Rough figures, taken from calculations and perturbed at random.

Result for As incorporated on the N sublattice at the In0.25Ga0.75N-on-GaN(0001) interface (2.85×10¹⁴ per cm²), approximate HSE06 hybrid DFT level, partitioning energy (bulk In0.25Ga0.75N minus bulk GaN): about -0.28 eV.
[approximate r2SCAN meta-GGA] The migration barrier E_m in the [0 0 1] direction for H migration by the interstitial mechanism in TiO2 (P42/mnm, rutile, charge +1) (remark: The test that the top is a first-order saddle didn't settle) is 0.51 eV.
System: a vertical HfSeS/ZrS2 heterostructure of monolayers; functional: approximate r2SCAN+rVV10 with HSE06 band edges; E_c(HfSeS) - E_c(ZrS2): 0.18 eV.
Estimated energy change on segregation from the bulk for the carbon dopant occupying germanium site 5, surrounded by 4 Ti, 1 Ge and 1 Si, in the film of an a-Ti0.50(Si,Ge)0.50-on-Si0.5Ge0.5 contact (sample 5) (approximate r2SCAN (VASP, relaxed)): -0.94 eV.
Next is the interface of Si on Si0.75Ge0.25(001) (remark: the alloy is an ordered stand-in), where approximate r2SCAN meta-GGA puts the E_c(Si) - E_c(Si0.75Ge0.25) at about -0.13 eV.
The approximate LDA (Quantum ESPRESSO, on a learned potential's structure) data give the grain boundary segregation energy per defect for a Σ17(410) grain boundary in Cu with C at both interstitial site 2 and the loose substitutional site, and S at the tight substitutional site as about -1.34 eV.
The E_bind (positive = bound) for W_Hf (q = +2) + V_Hf (q = -1) -> (W_Hf-V_Hf) (q = +1) for the V_Hf-W_Hf associate in monoclinic hafnium(IV) oxide (P21/c, No. 14) (remark: the host may rearrange around W_Hf–v_Hf(+1); W_Hf–v_Hf can rearrange into a lower defect; the host may rearrange around v_Hf(-1)), according to approximate PBE0, is 0.7 eV.
In the case of As migration by the interstitial mechanism in GeO2 (P42/mnm, rutile, charge +3), the migration barrier E_m in the [0 1 0] direction from approximate HSE06 hybrid DFT is about 1.87 eV.
Estimated (+2/+1) defect level above the top of the valence band for La on Hf's site next to Si on Hf's site in HfSiO4 (I41/amd) (remark: the host may rearrange around La_Hf–Si_Hf(+1)) (approximate PBE0): about 0.7 eV.
The table lists the approximate HSE06 hybrid DFT (0/-1) defect level above the top of the valence band for Cl on Se's site next to interstitial H in 2H-WSe2 (P63/mmc) as 0.9 eV.
For reference, the approximate HSE06 hybrid DFT E_bind (positive = bound) for Si_As (q = -1) + V_Ga (q = -2) -> (Si_As-V_Ga) (q = -3) for the V_Ga-Si_As associate in zinc-blende gallium monoarsenide (remark: Si_As–v_Ga can rearrange into a lower defect; v_Ga can rearrange into a lower defect) is -0.17 eV.
For the segregation energy at the most favorable site of Tc solute in Co at 400 K, approximate r2SCAN meta-GGA yields about -0.88 eV.
Result for a vertical GaSe/PtSeTe heterostructure of monolayers, approximate r2SCAN+rVV10 with HSE06 band edges level, E_c(GaSe) - E_c(PtSeTe): 0.1 eV.
The (+2/+1) defect level below the bottom of the conduction band that approximate HSE06 hybrid DFT assigns to the Si_B-N_B associate in h-boron nitride (P63/mmc, No. 194) is about 4.75 eV.
The entry for the V_O-Zn_Al associate in alpha-aluminum(III) oxide records the approximate r2SCAN meta-GGA E_bind (positive = bound) for Zn_Al (q = 0) + V_O (q = +2) -> (Zn_Al-V_O) (q = +2) as 0.63 eV.
As for InGaAs (In content 68.75%)/InAlAs (In content 62.5%) on a (001) InP substrate, the E_v(In0.6875Ga0.3125As) - E_v(In0.625Al0.375As) with approximate HSE06 + SOC comes out at 0.2 eV.
